Q: What does ML-r²SCAN give for cubic Mg6TiO8 in Fm-3m, No. 225?
A: The effective longitudinal optical phonon frequency is 85.8 meV.

Task: estimate the ML-r2SCAN+rVV10 and r2SCAN result for CaP2O4 in C2.
Answer: effective longitudinal optical phonon frequency 60.1 meV